Output of a DFT surrogate for known or invented materials

| compound | space group | functional | result |
|---|---|---|---|
| CdBiSbS | No. 9 | ML-r²SCAN+rVV10, without spin-orbit coupling, averaged at 300 K, over all directions | mean hole effective mass m_h* 0.34 mₑ |
| Y5AgS8 | No. 82 | ML-r²SCAN+rVV10 | m_h* 1.29 mₑ |
| BaCaMg2Sb2O | No. 7 | ML-DFT-r2SCAN | m_h* 0.43 mₑ |
| Bi3Re2OBr10 | No. 9 | ML-r²SCAN+rVV10 | m_h* 8.0 mₑ |
| KRb3Y4F16 | P1 | ML-DFT-r2SCAN | m_h* 20.0 mₑ |
| NaSm2OsO6 | No. 173 | ML-DFT-r2SCAN | m_h* 8.0 mₑ |
| Ba2PtHfO6 | Fm-3m | ML-DFT-r2SCAN | m_h* 2.53 mₑ |
| NaTl2TaSe4 | No. 121 | ML-r²SCAN+rVV10 | m_h* 0.77 mₑ |
| Na4WO5 | No. 14 | ML-r²SCAN, without spin-orbit coupling, averaged at 300 K, over all directions | mean hole effective mass m_h* 14.5 mₑ |
| Cs3Ag3Sb2 | No. 166 | ML-r²SCAN+rVV10 | m_h* 1.01 mₑ |
| Ca5SrO6 | C2/m | ML-DFT-r2SCAN | m_h* 1.58 mₑ |
| Cs3CrCdTc3Mo3F23 | No. 2 | ML-r²SCAN+U | m_h* 20.7 mₑ |